Task: estimate the ML-HSE result for substitutional N on the P site (NP) in triclinic barium phosphide (BaP8) (P-1) (remark: further charges may be stable).
Answer: transition level above valence band (0/-1) 1.40 eV

Q: What does ML-HSE give for substitutional N on the O site (NO) in monoclinic Sn(SeO3)2 (P21/c) (remark: further charges may be stable)?
A: The transition level above valence band (0/-1) is 2.28 eV.

Q: What does ML-r²SCAN give for Tm on Al's site in Al2O3 (R-3c) (remark: further charges may be stable; 4f levels left out)?
A: The transition level above valence band (0/-1) is 7.57 eV.

Task: estimate the ML-r2SCAN with HSE06 band edges result for C on As's site in BiAsO4 (P21/c) (remark: further charges may be stable).
Answer: transition level above valence band (0/-1) 1.11 eV

Q: What does ML-HSE give for substitutional Mg on the In site (MgIn) in monoclinic indium telluride (In2Te3) (Cc) (remark: further charges may be stable)?
A: The transition level above valence band (0/-1) is 0.06 eV.

Task: estimate the ML-r2SCAN+rVV10 with HSE06 band edges result for an Ag vacancy (VAg) in monoclinic silver tin telluride (Ag2Sn3Te4) (C2/m) (remark: further charges may be stable).
Answer: transition level above valence band (0/-1) 0.00 eV

Q: What does ML-HSE give for substitutional N on the O site (NO) in tetragonal palladium titanium oxide (PdTi9O20) (I-4) (remark: further charges may be stable)?
A: The transition level above valence band (0/-1) is 1.72 eV.

Q: What does ML-r2SCAN with HSE06 band edges give for substitutional Al on the Si site (AlSi) in orthorhombic LiSi2N3 (Cmc21) (remark: further charges may be stable)?
A: The transition level above valence band (0/-1) is 1.13 eV.

Q: What does ML-r2SCAN with HSE06 band edges give for substitutional C on the N site (CN) in monoclinic barium calcium titanium nitride (BaCa3TiN4) (Cm) (remark: further charges may be stable)?
A: The transition level above valence band (0/-1) is 1.30 eV.

Task: estimate the ML-HSE result for interstitial N (N_i) in orthorhombic copper gallium vanadium nitride (CuGa2VN4) (Pmn21) (remark: further charges may be stable).
Answer: transition level above valence band (0/-1) 1.44 eV

Task: estimate the ML-DD-RSH-CAM result for antisite Li on the Cs sublattice (LiCs) in orthorhombic Cs3Li2MgPSeS (Pmn21) (remark: further charges may be stable).
Answer: transition level above valence band (0/-1) 2.76 eV

Q: What does ML-DD-RSH-CAM give for a P vacancy (VP) in orthorhombic barium magnesium phosphide (Ba2MgP2) (Cmc21) (remark: further charges may be stable)?
A: The transition level above valence band (0/-1) is 2.00 eV.